Neural-network predictions for known or invented materials (not simulated directly):

We ran ML-r²SCAN + spin-orbit coupling on Sc12Ge3Te7Se14 in P-1 and found that its valence spin splitting coefficient α is 0.0000 eV Å.
We ran ML-r²SCAN on V5Ga4 in P63/mcm and found that its interband ε2 (1.5 eV) is 26.8.